# Output of a DFT surrogate for known or invented materials (not calculations)

When GaSb(001) contacted by Ru₂Si is calculated with ML-r²SCAN, the interfacial energy is 0.97 J/m2.
When Ge(111) contacted by ScCo₂ is calculated with ML-r²SCAN, the interfacial energy is 0.17 J/m2.
When 4H-SiC(000-1) contacted by FeGe is calculated with ML-r²SCAN, the interfacial energy is 2.22 J/m2.
We ran ML-r²SCAN on NbB on ZnSe(110) and found that its interfacial energy is 1.55 J/m2.
When Sc5Sn3 on CdZnTe2(001) is calculated with ML-r²SCAN, the interfacial energy is -0.39 J/m2.
We ran ML-r²SCAN on SiGe(001) contacted by TaRu and found that its interfacial energy is 0.20 J/m2.
When AlGaN₂(000-1) contacted by Lu₃Si₅ is calculated with ML-r²SCAN, the interfacial energy is 0.03 J/m2.
We ran ML-r²SCAN on BeTe(001) contacted by Mo₃Ge and found that its interfacial energy is 1.66 J/m2.
We ran ML-r²SCAN on Si(001) contacted by CrB, with interfacial S and found that its interfacial energy is 1.69 J/m2.
We ran ML-r²SCAN on CdZnTe₂(001) contacted by ZrB₁₂ and found that its interfacial energy is 1.52 J/m2.
When AlSb(110) contacted by MoN is calculated with ML-r²SCAN, the interfacial energy is -2.91 J/m2.
We ran ML-r²SCAN on InGaP₂(001) contacted by CrP₂ and found that its interfacial energy is 1.25 J/m2.
When TiSi on AlP(001) is calculated with ML-r²SCAN, the interfacial energy is 0.97 J/m2.
We ran ML-r²SCAN on BP(001) contacted by Zr₃Cu₄Si₂ and found that its interfacial energy is 0.91 J/m2.
When YZn on GaAs(110) is calculated with ML-r²SCAN, the interfacial energy is -1.31 J/m2.
When β-Ga₂O₃(-201) contacted by TaRu is calculated with ML-r²SCAN, the interfacial energy is -0.62 J/m2.